formula; space group; method; product of resistivity and mean free path [×10⁻¹⁶ Ω m²]
monoclinic Ba3Sr2Sb4; C2/m; ML-r2SCAN+rVV10; 512
rhombohedral ZrTiAlZn22Ni; R-3m; ML-r²SCAN; 22
cubic Ti10Sn6Sb; Ia-3; ML-r²SCAN; 33
triclinic Ba2Mn12Cu7; P-1; ML-r²SCAN; 40